Estimated by a model fitted to DFT

At the estimated r²SCAN+rVV10 level, CuZn (110) in contact with zinc metatitanate (10−14) (remark: this method failed a lab check: a work of adhesion's change between two substrates) shows a work of interfacial separation per unit area of 1 J m-2. According to estimated r²SCAN+rVV10, PZT 50/50 (100) [perovskite (110)]/lead sulfide (110) has an interface separation energy of 1 J m-2. At the estimated r²SCAN+rVV10 level, PtCoO2 (0001)/pentatantalum trisilicide (110) shows an interface separation energy of 7 J m-2. At the estimated r²SCAN+rVV10 level, iron (110)/neodymium disulfide (100) (remark: this method failed a lab check: work of separation) shows an interface separation energy of 1.9 J m-2. At the estimated r²SCAN+rVV10 level, zirconium silicate (110)/lithium niobate (11-20) shows an interface separation energy of 1.5 J m-2. At the estimated r²SCAN+rVV10 level, titanium hydride (101)/magnesium antimonide (10-11) (remark: this method failed a lab check: work of separation) shows an interface separation energy of 0.8 J m-2. At the estimated r²SCAN+rVV10 level, Pnnm FeSe2(001) on Pmc21 ScAlN2(100) [wurtzite (11-20)] shows an interface separation energy of 1.8 J m-2. According to estimated r²SCAN+rVV10, P4/mmm MnPt(001) on Im-3m Ir3Ge7(100) has an interface separation energy of 3 J m-2. According to estimated r²SCAN+rVV10, LaZn5 (11-21)/Ta5B6 (010) has an interface separation energy of 3.5 J m-2. According to estimated r²SCAN+rVV10, Fm-3m Pd(111) on P63/mmc ScTe(10-10) has an interface separation energy of 1.9 J m-2. At the estimated r²SCAN+rVV10 level, Al3Sc (111) in contact with vanadium nitride (110) (remark: this method has passed no lab check, and failed one on pairs that react) shows a work of interfacial separation per unit area of 2.9 J m-2. At the estimated r²SCAN+rVV10 level, platinum (111)/Co2MnSi (111) shows an interface separation energy of 4.8 J m-2. According to estimated r²SCAN+rVV10, Fm-3m Al(100) on P42/mnm IrO2(100) has an interface separation energy of 4.8 J m-2. According to estimated r²SCAN+rVV10, ZrRu (110)/yttrium borate (100) (remark: this method failed a lab check: work of separation) has an interface separation energy of 1.8 J m-2. According to estimated r²SCAN+rVV10, HfRu (110)/lead (100) has an interface separation energy of 2.1 J m-2. According to estimated r²SCAN+rVV10, tungsten disilicide (001)/scandium dodecaboride (110) has an interface separation energy of 3.3 J m-2. According to estimated r²SCAN+rVV10, trinickel diselenide (10-11)/Co2MnGa (110) has an interface separation energy of 2.1 J m-2. According to estimated r²SCAN+rVV10, Fm-3m ThGe(100) on Pm-3m CsPbBr3(110) (remark: this method failed a lab check: work of separation) has an interface separation energy of 0.6 J m-2. According to estimated r²SCAN+rVV10, titanium diboride (10-11)/potassium (110) has an interface separation energy of 1.1 J m-2. According to estimated r²SCAN+rVV10, lanthanum yttrium oxide (001)/barium bismuthate (10-1) has an interface separation energy of 1.7 J m-2. At the estimated r²SCAN+rVV10 level, iron platinum (101)/calcium sulfate (100) (remark: this method failed a lab check: work of separation) shows an interface separation energy of 0.5 J m-2. At the estimated r²SCAN+rVV10 level, zinc fluoride (100)/lead telluride (100) shows an interface separation energy of 0.5 J m-2. At the estimated r²SCAN+rVV10 level, iridium (100)/lutetium monosulfide (100) shows an interface separation energy of 4 J m-2. According to estimated r²SCAN+rVV10, lanthanum (001) in contact with TiAl-terminated Ti3AlC (001) (remark: this method has passed no lab check, and failed one on pairs that react) has a work of interfacial separation per unit area of 2 J m-2. At the estimated r²SCAN+rVV10 level, Pm-3m YMg(100) on P2/c Lu2WO6(100) (remark: this method failed a lab check: work of separation) shows an interface separation energy of 2.6 J m-2. According to estimated r²SCAN+rVV10, red lead (100)/strontium telluride (100) has an interface separation energy of 0.7 J m-2. At the estimated r²SCAN+rVV10 level, CoPt (001)/TbHg (110) shows an interface separation energy of 3.7 J m-2. According to estimated r²SCAN+rVV10, nickel (110)/LaAsTe (101) (remark: this method failed a lab check: work of separation) has an interface separation energy of 2 J m-2. According to estimated r²SCAN+rVV10, MgAg (110)/bcc tungsten (110) has an interface separation energy of 3.1 J m-2. At the estimated r²SCAN+rVV10 level, ZrNi3 (10-10)/palladium (100) shows an interface separation energy of 4.2 J m-2. According to estimated r²SCAN+rVV10, cerium (111) in contact with yttrium orthovanadate (100) (remark: this method failed a lab check: a work of adhesion's change between two substrates) has a work of interfacial separation per unit area of 1.8 J m-2. At the estimated r²SCAN+rVV10 level, iron palladium (101)/magnesium (0001) shows an interface separation energy of 2.8 J m-2.